ML-r2SCAN gives Au1 Ca1 P1 Sr1 [F-43m, no. 216] a bulk modulus of 52 GPa. ML-r2SCAN+rVV10 gives Bi1 Na2 Sn1 [P4/mmm, no. 123] a bulk modulus of 35 GPa. ML-r2SCAN predicts that Bi1 Cu8 Ga7 O16 [C2/m, no. 12] has a bulk modulus of 154 GPa. ML-r2SCAN gives Hf1 O8 U2 [P-43m, no. 215] a bulk modulus of 171 GPa. ML-r2SCAN+rVV10 predicts that C9 Cs2 [P6/mmm, no. 191] has a bulk modulus of 83 GPa. ML-r2SCAN gives La2CuSn2 [C2/m] a bulk modulus of 63 GPa. ML-r2SCAN gives As1 K2 Li4 P1 [P-1, no. 2] a bulk modulus of 22 GPa. ML-r2SCAN+U predicts that Ni1 O5 Pb3 Sr1 [P4/nmm, no. 129] has a bulk modulus of 45 GPa. ML-r2SCAN+rVV10 predicts that BaAgSb2 [P4/nmm] has a bulk modulus of 44 GPa. ML-r2SCAN gives Al14 Fe2 La5 Pd6 [Pbcn, no. 60] a bulk modulus of 96 GPa. ML-r2SCAN predicts that Cu1 Ir9 Ni12 Pt2 [Pm, no. 6] has a bulk modulus of 267 GPa. ML-r2SCAN predicts that O12 Ti3 Y4 [Cc, no. 9] has a bulk modulus of 166 GPa.